compound  symmetry  method  Debye temperature of the mean phonon frequency [K]
triclinic TaSiH₁₆C₁₇N₇  P1, #1  ML-DFT (r2SCAN)  2066
cubic Th₃NiIn₂N  Fd-3m, #227  ML-DFT (r2SCAN)  272